{"compound": "YSc2In3Se6", "space_group": "C2/m", "system": "Zr on Y's site", "method": "ML-DD-RSH-CAM", "remark": "further charges may be stable", "(0/1+) donor level above the valence band [eV]": 0.33}
{"compound": "film of Ti2AlN (0001) [P6_3/mmc] on BaSnO3 (110) [Pm-3m]", "method": "ML-r2SCAN+rVV10", "remark": "this method failed a lab check", "W_sep [J m-2]": 4.38}
{"compound": "SnO2–In2O3–ZnO glass (59.1 mol% SnO2, 13.6 mol% In2O3, 27.3 mol% ZnO)", "method": "ML-r2SCAN meta-GGA", "remark": "a learned potential made the glass", "static k value": 15.1}
{"compound": "amorphous Si94Mg6 oxynitride with 24% N", "method": "an ML model of a learned potential", "mass density [g cm⁻³]": 2.49}
{"compound": "monolayer MoS2 on VN(100)", "method": "ML-r2SCAN+rVV10", "work of adhesion W_adh for rigid separation [J m-2]": 0.68}
{"compound": "BeB2O4", "space_group": "No. 122", "method": "ML-r2SCAN meta-GGA", "estimated band gap [eV]": 7.67}
{"compound": "NbAu2 on a GaP (110) substrate", "method": "ML-r2SCAN meta-GGA", "interface energy [J m-2]": 1.16}
{"compound": "TiTa5C6", "space_group": "No. 12", "method": "ML-r2SCAN meta-GGA", "B0 [GPa]": 333}
{"compound": "Zn9Ni16MoPd3O3", "space_group": "No. 166", "method": "ML-r2SCAN meta-GGA", "plasma energy [eV]": 2.51}
{"compound": "Mg6NiHgO8", "space_group": "No. 13", "method": "ML-r2SCAN meta-GGA", "remark": "without LO-TO splitting", "highest Γ-point phonon frequency [cm⁻¹]": 603}
{"compound": "LaMnO4", "space_group": "No. 14", "system": "La vacancy (V_La)", "method": "ML-HSE06 hybrid DFT", "remark": "further charges may be stable", "(1-/0) acceptor level above the valence band [eV]": 0.99}
{"compound": "Li4Cd3Si3Ag2S8O4", "space_group": "No. 5", "method": "ML-r2SCAN meta-GGA", "B0 [GPa]": 55}
{"compound": "film of Al5C3N (0001) [P6_3/mmc] on Cu3TaS4 (110) [P-43m]", "method": "ML-r2SCAN+rVV10", "remark": "this method failed a lab check", "W_sep [J m-2]": 0.78}
{"compound": "Y2ZnO4", "space_group": "Pmc21", "method": "ML-r2SCAN and HSE06", "static dielectric constant κ": 15.1}
{"compound": "GaN–amorphous Ti0.9Er0.1O1.95 interface", "method": "ML-r2SCAN with hybrid band edges", "remark": "a learned potential made the glass; this method failed a lab check; 4f levels left out", "Ec(insulator) - Ec(semiconductor) [eV]": 0.65}
{"compound": "SrLaGeNbO6", "space_group": "No. 4", "method": "ML-r2SCAN, with HSE06's ε∞", "static dielectric constant κ": 41.8}
{"compound": "Ti2ON2", "space_group": "No. 12", "system": "Mg in an interstitial position (Mg_i)", "method": "an ML model of the study of a defect (r2SCAN, against HSE06's band edges)", "remark": "further charges may be stable", "defect formation energy (DFE) with EF at the center of the band gap, under defect-favoring growth conditions [eV]": 0.41}
{"compound": "Sc5Li2Sb", "space_group": "No. 140", "system": "(001) face", "method": "an ML model of the study of adsorption in HSE06+D4 (starting from r2SCAN's structures)", "E_ads of OH (HSE06+D4) [eV]": -2.79}
{"compound": "YPO2(SeO3)2", "space_group": "No. 14", "system": "P-on-Y antisite (P_Y)", "method": "ML-DD-RSH-CAM", "remark": "further charges may be stable", "(1-/0) acceptor level above the valence band [eV]": 4.97}
{"compound": "Ca2Mn3Sb2O2", "space_group": "No. 139", "method": "ML-r2SCAN meta-GGA", "remark": "without LO-TO splitting", "highest Γ-point phonon frequency [cm⁻¹]": 419}
{"compound": "Sc6CdTe2", "space_group": "P-62m", "method": "ML-r2SCAN meta-GGA", "E_form [eV/atom]": -0.67}
{"compound": "Al0.75Ga0.25Sb/In0.75Ga0.25As0.8125Sb0.1875 on InAs(001)", "method": "ML-HSE06+SOC", "remark": "this method failed a lab check", "Ev(first layer) - Ev(second layer) [eV]": 0.13}
{"compound": "Gd2ZnTiO6", "space_group": "No. 14", "system": "O vacancy (V_O)", "method": "ML-HSE06 hybrid DFT", "remark": "further charges may be stable", "(1-/0) acceptor level above the valence band [eV]": 4.21}
{"compound": "CsSrTlSe3", "space_group": "No. 63", "method": "ML-r2SCAN+rVV10", "effective mass of electrons [m_e]": 0.28}
{"compound": "La2Se2S", "space_group": "No. 12", "system": "(111) face, from the bulk band edges", "method": "ML-HSE06 hybrid DFT", "ionisation energy [eV]": 5.73}
{"compound": "YGaTeSe", "space_group": "No. 187", "system": "neutral Se vacancy (V_Se), Se-rich", "method": "ML-r2SCAN+rVV10", "ΔEf [eV]": 4.47}
{"compound": "Sc6SiSe5", "space_group": "No. 148", "system": "(11-20) face", "method": "ML-RPBE", "*OH adsorption energy ΔE from RPBE [eV]": -1.78}
{"compound": "Li4Sc5Zr10O20", "space_group": "No. 12", "method": "ML-GGA-PBEsol", "estimated band gap [eV]": 0.00}
{"compound": "AgBiMo2O8", "space_group": "No. 82", "system": "neutral O vacancy (V_O), O-rich", "method": "ML-r2SCAN meta-GGA", "ΔEf [eV]": 3.98}
{"compound": "film of Si3Ge (110) [P-4m2] [diamond structure (100)] on SrPd5 (10-10) [P6/mmm]", "method": "ML-r2SCAN+rVV10", "remark": "this method failed a lab check", "W_sep [J m-2]": 3.79}
{"compound": "In4GeS4", "space_group": "No. 205", "system": "(110) face", "method": "ML-GGA-PBEsol", "ionisation energy [eV]": 5.66}
{"compound": "(In2O3)0.346(SnO2)0.496(Ta2O5)0.158 glass", "method": "ML-r2SCAN+rVV10", "remark": "a learned potential made the glass", "energy of formation [eV/atom]": -2.09}